Estimated by a model fitted to DFT

tetragonal TaO2(110)/cubic ZrN(100) interface | surrogate r²SCAN+rVV10 | work of separation (WoS): 1.56 J/m^2
tetragonal MnIr(112)/orthorhombic AgCuS(010) interface | surrogate r²SCAN+rVV10 (remark: this method failed a lab check: work of separation) | work of separation (WoS): 2.46 J/m^2
face-centered cubic Pt(110)/L12 ThRh3(100) interface | surrogate r²SCAN+rVV10 | work of separation (WoS): 4.7 J/m^2
orthorhombic Ca2Si(001)/cubic pyrochlore Ca2Ta2O7(100) interface | surrogate r²SCAN+rVV10 | work of separation (WoS): 1.81 J/m^2
L12 NbRh3(111)/cubic ZrIr3(100) interface | surrogate r²SCAN+rVV10 | work of separation (WoS): 5.21 J/m^2
tetragonal FeNi(100)/cubic SrHg(100) interface | surrogate r²SCAN+rVV10 | work of separation (WoS): 2.42 J/m^2
MgCu2-type HfMo2(100)/cubic BaO(100) interface | surrogate r²SCAN+rVV10 (remark: this method failed a lab check: work of separation) | work of separation (WoS): 2.33 J/m^2
Fm-3m HoS(100) on P-3m1 Ho2O2Se(01-11) | surrogate r²SCAN+rVV10 (remark: this method failed a lab check: work of separation) | work of separation (WoS): 1.35 J/m^2
cubic FeNi3(100)/TiSi2(010) [Cmcm] interface | surrogate r²SCAN+rVV10 | work of separation (WoS): 6.07 J/m^2
I4/mcm CuAl2(110) on I4/mcm W5Si3(110) | surrogate r²SCAN+rVV10 | work of separation (WoS): 3.45 J/m^2
hexagonal Pt2B(0001)/rock-salt NiO(100) interface | surrogate r²SCAN+rVV10 (remark: this method failed a lab check: work of separation) | work of separation (WoS): 1.46 J/m^2
TiAl(101)/Si-ended V3Si(111) interface | surrogate r²SCAN+rVV10 (remark: this method has passed no lab check, and failed one on pairs that react) | interfacial cleavage energy: 3.5 J/m^2
P3221 SiO2(01-11) on Pnma P2O5(100) | surrogate r²SCAN+rVV10 | work of separation (WoS): 0.29 J/m^2
orthorhombic Ag3PSe4(010)/cubic Si(111) interface | surrogate r²SCAN+rVV10 | work of separation (WoS): 1.71 J/m^2
cubic Ti2C(100)/cubic ZrRh3(100) interface | surrogate r²SCAN+rVV10 | work of separation (WoS): 4.39 J/m^2
α-Co2Si(101)/hexagonal LaSeF(10-12) interface | surrogate r²SCAN+rVV10 (remark: this method failed a lab check: work of separation) | work of separation (WoS): 1.75 J/m^2
ε-Cu15Si4(100)/tetragonal NbAs(001) interface | surrogate r²SCAN+rVV10 | work of separation (WoS): 3.86 J/m^2
orthorhombic ZrGe2(010)/cubic Nb3Ge(110) interface | surrogate r²SCAN+rVV10 | work of separation (WoS): 3.99 J/m^2
Fm-3m PbSe(100) on I4/mmm Ba2ZnN2(101) | surrogate r²SCAN+rVV10 | work of separation (WoS): 0.74 J/m^2
cubic MgPd(110)/orthorhombic Ni3B(010) interface | surrogate r²SCAN+rVV10 | work of separation (WoS): 3.22 J/m^2
orthorhombic ZrSi(001)/hexagonal GaN(11-20) interface | surrogate r²SCAN+rVV10 (remark: this method failed a lab check: work of separation) | work of separation (WoS): 2.08 J/m^2
hexagonal Mg(10-10)/cubic perovskite RbCaF3(100) interface | surrogate r²SCAN+rVV10 (remark: this method failed a lab check: work of separation) | work of separation (WoS): 0.59 J/m^2
tetragonal WSi2(001)/orthorhombic SrSnO3(001) interface | surrogate r²SCAN+rVV10 (remark: this method failed a lab check: work of separation) | work of separation (WoS): 2.51 J/m^2
AlB2-type ThNi2(10-10)/orthorhombic Cu2SnTe3(010) interface | surrogate r²SCAN+rVV10 | work of separation (WoS): 1.93 J/m^2